Surrogate-model predictions

ML-r2SCAN+rVV10 run on cubic Co2MnGa (100) on top of cubic Ta (100) finished: work of separation = 4.99 J/m²
ML-r2SCAN+rVV10 run on tetragonal Hf3Ge2 (110) on top of orthorhombic Ge2ON2 (100) (remark: this method failed a lab check: work of separation) finished: work of separation = 3.98 J/m²
ML-r2SCAN+rVV10 run on Fm-3m Co2MnGa(110) on Fd-3m ZnGa2O4(100) (remark: this method failed a lab check: work of separation) finished: work of separation = 2.33 J/m²
ML-r2SCAN+rVV10 run on tetragonal LaCuOSe (100) on top of cubic CdS (110) finished: work of separation = 0.66 J/m²
ML-r2SCAN+rVV10 run on cubic FeNi3 (110) on top of cubic InP (110) (remark: this method failed a lab check: work of separation) finished: work of separation = 2.91 J/m²
ML-r2SCAN+rVV10 run on cubic Mg2Si (111) on top of orthorhombic Sc2Se3 (001) finished: work of separation = 0.65 J/m²
ML-r2SCAN+rVV10 run on cubic ZrO2 (110) on top of cubic Ge (110) finished: work of separation = 1.15 J/m²
ML-r2SCAN+rVV10 run on Pm-3m ScPt3(111) on F-43m ZnS(110) (remark: this method failed a lab check: work of separation) finished: work of separation = 1.45 J/m²
ML-r2SCAN+rVV10 run on cubic Ir2P (110) on top of hexagonal WS2 (0001) (remark: this method failed a lab check: work of separation) finished: work of separation = 0.95 J/m²
ML-r2SCAN+rVV10 run on Pd (001)/Ta3N5 (011) (remark: this method failed its lab check) finished: work of separation = 2.1 J/m²
ML-r2SCAN+rVV10 run on hexagonal Sc2O2S (0001) on top of cubic SrO (100) finished: work of separation = 0.66 J/m²
ML-r2SCAN+rVV10 run on cubic ScAl3 (100) on top of tetragonal TiAl (001) finished: work of separation = 5 J/m²
ML-r2SCAN+rVV10 run on cubic Rb2Te (111) on top of rhombohedral InF3 (0001) finished: work of separation = 0.51 J/m²
ML-r2SCAN+rVV10 run on cubic ZnTe (111)A on top of cubic BN (111)A finished: work of separation = 1.28 J/m²
ML-r2SCAN+rVV10 run on cubic NiSi2 (110) on top of hexagonal Dy (10-10) finished: work of separation = 3.46 J/m²
ML-r2SCAN+rVV10 run on Pm-3m RbGeI3(110) on I4/mmm Bi2O2Se(103) finished: work of separation = 0.24 J/m²